* RbPt₂Se₃ (No. 166): ML-r2SCAN+rVV10 mean lattice thermal conductivity with one isotope of each element at 300 K by the Boltzmann equation in r2SCAN 2.70 W/(m K)
* Ca₃SnTe₄ (No. 166), temperature: 300: ML-DFT-r2SCAN mean lattice thermal conductivity with one isotope of each element at 300 K by the Boltzmann equation in r2SCAN 1.81 W/(m K)
* LiB₃O₅ (No. 33), temperature: 300: ML-DFT-r2SCAN mean lattice thermal conductivity with one isotope of each element at 300 K by the Boltzmann equation in r2SCAN 5.2 W/(m K)
* ZnSnS₂ (No. 186): ML-r2SCAN+rVV10 mean lattice thermal conductivity with one isotope of each element at 300 K by the Boltzmann equation in r2SCAN 3.8 W/(m K)
* Sr₂AuAs (No. 166): ML-r2SCAN+rVV10 mean lattice thermal conductivity with one isotope of each element at 300 K by the Boltzmann equation in r2SCAN 1.44 W/(m K)
* Al₂GeO₄F₂ (No. 62): ML-DFT-r2SCAN mean lattice thermal conductivity with one isotope of each element at 300 K by the Boltzmann equation in r2SCAN 22.0 W/(m K)
* Cd₃InGa₂Sb₆Te₃ (No. 2), at 300 K: ML-DFT-r2SCAN isotopically pure lattice thermal conductivity 2.11 W/(m K)
* Na₃PSe₄ (No. 31), at 300 K: ML-DFT-r2SCAN isotopically pure lattice thermal conductivity 0.52 W/(m K)
* MgPtO₃ (No. 161): ML-DFT-r2SCAN mean lattice thermal conductivity with one isotope of each element at 300 K by the Boltzmann equation in r2SCAN 40 W/(m K)
* CsDyBi₂Se₅ (No. 62), temperature: 300: ML-r2SCAN+rVV10 mean lattice thermal conductivity with one isotope of each element at 300 K by the Boltzmann equation in r2SCAN 0.80 W/(m K)
* BeSO₃·H₂O (No. 19), at 300 K: ML-DFT-r2SCAN isotopically pure lattice thermal conductivity 2.89 W/(m K)
* BeGeO₃ (No. 167), temperature: 300: ML-DFT-r2SCAN mean lattice thermal conductivity with one isotope of each element at 300 K by the Boltzmann equation in r2SCAN 22.7 W/(m K)
* RbNdSe2 (R-3m), at 300 K: ML-r2SCAN+rVV10 isotopically pure lattice thermal conductivity 3.3 W/(m K)
* Ba₂NiO₂S (No. 123), at 300 K: ML-DFT-r2SCAN isotopically pure lattice thermal conductivity 4.5 W/(m K)
* BeIn2S4 (I-4): ML-r2SCAN+rVV10 mean lattice thermal conductivity with one isotope of each element at 300 K by the Boltzmann equation in r2SCAN 8.3 W/(m K)
* CsYS₂ (No. 194), at 300 K: ML-r2SCAN+rVV10 isotopically pure lattice thermal conductivity 4.3 W/(m K)
* KAsP₂O₇ (No. 2), at 300 K: ML-DFT-r2SCAN isotopically pure lattice thermal conductivity 1.05 W/(m K)
* Na₂Ba₂O₃ (No. 14): ML-DFT-r2SCAN mean lattice thermal conductivity with one isotope of each element at 300 K by the Boltzmann equation in r2SCAN 1.49 W/(m K)
* LiYP₂O₇ (No. 4), at 300 K: ML-DFT-r2SCAN isotopically pure lattice thermal conductivity 2.14 W/(m K)
* Zn(VO)2(PO4)2·4H2O (I4/m), at 300 K: ML-r2SCAN+U isotopically pure lattice thermal conductivity 2.94 W/(m K)
* Cs₂Ga₃AgS₆ (No. 2), at 300 K: ML-r2SCAN+rVV10 isotopically pure lattice thermal conductivity 0.52 W/(m K)
* AlGeAsO₆ (No. 31), at 300 K: ML-DFT-r2SCAN isotopically pure lattice thermal conductivity 30.3 W/(m K)
* K₃TaTe₄ (No. 31): ML-r2SCAN+rVV10 mean lattice thermal conductivity with one isotope of each element at 300 K by the Boltzmann equation in r2SCAN 0.306 W/(m K)
* BaCdSbF (No. 129), at 300 K: ML-r2SCAN+rVV10 isotopically pure lattice thermal conductivity 2.39 W/(m K)
* C₁₄H₁₁NO (No. 2), at 300 K: ML-r2SCAN+rVV10 isotopically pure lattice thermal conductivity 1.86 W/(m K)
* La₂CoRuO₆ (No. 148), at 300 K: ML-DFT-r2SCAN isotopically pure lattice thermal conductivity 2.61 W/(m K)
* Na₄InPtO₆ (No. 2), at 300 K: ML-r2SCAN+U isotopically pure lattice thermal conductivity 4.1 W/(m K)
* Na₂CuAsS₄ (No. 7), temperature: 300: ML-r2SCAN+rVV10 mean lattice thermal conductivity with one isotope of each element at 300 K by the Boltzmann equation in r2SCAN 0.74 W/(m K)
* CaLaFeO₄ (No. 107), at 300 K: ML-r2SCAN+U isotopically pure lattice thermal conductivity 3.24 W/(m K)
* Rb₂NiIO₆ (No. 39), temperature: 300: ML-DFT-r2SCAN mean lattice thermal conductivity with one isotope of each element at 300 K by the Boltzmann equation in r2SCAN 2.54 W/(m K)
* Mg₂B₂O₅ (No. 146), temperature: 300: ML-DFT-r2SCAN mean lattice thermal conductivity with one isotope of each element at 300 K by the Boltzmann equation in r2SCAN 12.0 W/(m K)
* Na₆Mg₃XeBr₂Cl₁₂ (No. 5), at 300 K: ML-r2SCAN+rVV10 isotopically pure lattice thermal conductivity 0.80 W/(m K)